Learned estimates of DFT results for known or invented materials (not first-principles results).

ZnO(10-10) (P6_3mc)/SrTiN2(001) (P4/nmm) by ML-r2SCAN+rVV10 -> interface dipole potential 2.55 eV
NaCl(100) (Fm-3m)/BaSe(100) (Fm-3m) by ML-r2SCAN+rVV10 -> interface dipole potential 0.02 eV
I41md NbAs(103) on Fd-3m CoCr2O4(110) by ML-r2SCAN+rVV10 -> interface dipole potential 0.26 eV
P4/mbm Hf3Ge2(100) on P4/nmm ThOS(001) by ML-r2SCAN+rVV10 -> interface dipole potential -1.20 eV